Estimates, from a fitted model

For each compound: ML-estimated fundamental gap [eV]; ML-estimated formation enthalpy [eV per atom]; ML-estimated high-frequency dielectric constant; ML-estimated volume modulus [gigapascals]
SbBr, 1.1, -0.40, 8.3, 17.0
KAs(SeO₄)₂, 4.3, -1.21, 3.10, 29.9
Cu₂P₀.₀₃As₀.₉₇H₁₂Zr₄Cl₅, 1.9, -0.79, 5.3, 34.8
MgAl4Se7, 3.5, -1.19, 5.2, 41.8
Na₂Cd₀.₉Mg₀.₁Ge₂Se₆, 2.3, -0.70, 5.4, 24.0
Cs₂SnBr₁.₀₈Cl₄.₉₂, 4.2, -1.75, 2.81, 10.5
KGeP, 1.3, -0.42, 7.8, 39.7
S₀.₄Rh₀.₆P₄, 0.8, -0.42, 14.5, 112